# Learned estimates of DFT results for real and hypothetical materials (not first-principles results)

With ML-r²SCAN+rVV10, we obtain for Ta5P6 [P63/mcm] a Young's modulus of 263 GPa.

Calculations on ScSi6SnMn [F-43m] with ML-DFT-r2SCAN yield a Young's modulus of 146 GPa.

With ML-DFT-r2SCAN, we obtain for MoNi3Ga2 [P-6m2] a Young's modulus of 200 GPa.

With ML-DFT-r2SCAN, we obtain for Ni26Pt6Ge30BMn [Pm] a Young's modulus of 179 GPa.

Calculations on Mn11Sn8 [Pnma] with ML-DFT-r2SCAN yield a Young's modulus of 106 GPa.

Calculations on Ag3BrF3 [C2/m] with ML-DFT-PBEsol yield a Young's modulus of 25 GPa.

Calculations on TiNi3B2 [Fmm2] with ML-DFT-r2SCAN yield a Young's modulus of 326 GPa.

With ML-DFT-r2SCAN, we obtain for BaYZn4 [Immm] a Young's modulus of 52 GPa.

With ML-DFT-r2SCAN, we obtain for La5LuCu3As2F8 [P-1] a Young's modulus of 97 GPa.

With ML-DFT-r2SCAN, we obtain for BaAl2GeO6 [C2/c] a Young's modulus of 71 GPa.

Calculations on Fe6Zn2Cl [Fm-3m] with ML-DFT-r2SCAN yield a Young's modulus of 89 GPa.

Calculations on Zr2MnIn2Te17Se18 [Pca21] with ML-r²SCAN+rVV10 yield a Young's modulus of 32 GPa.